Machine-learning estimates, not calculations

{"formula": "cubic BN", "case": "F on N's site next to Sc on B's site", "xc": "estimated HSE06", "remark": "shallow levels aren't counted", "thermodynamic charge transition level (0/-1) from the valence band [eV]": 5.11}
{"formula": "α-Al2O3", "case": "nearest-neighbour pair of the Sr_Al substitutional defect and the F_O substitutional defect", "xc": "ML-HSE06", "binding energy for F_O(+1) + Sr_Al(+1) → F_O–Sr_Al(+2) [eV]": 0.41}
{"formula": "polar orthorhombic HfO2", "case": "Na_Hf-H_i pair", "xc": "ML-predicted HSE06", "remark": "shallow levels aren't counted", "transition level for 0/-2 relative to the VBM [eV]": 1.39}
{"formula": "monoclinic ZrO2", "case": "complex of Sr on the Zr sublattice and Li at a site normally held by Zr at nearest-neighbour separation", "xc": "surrogate HSE06", "binding energy of the complex formed via Li_Zr(0) + Sr_Zr(0) → Li_Zr–Sr_Zr(0) [eV]": 1.6}